Estimated by a model fitted to DFT

crystal, theory, ideal work of separation (W_sep) [J/m²]
ZnSiN2(120)/Ca4As2O(001) junction, estimated r²SCAN+rVV10, 1.32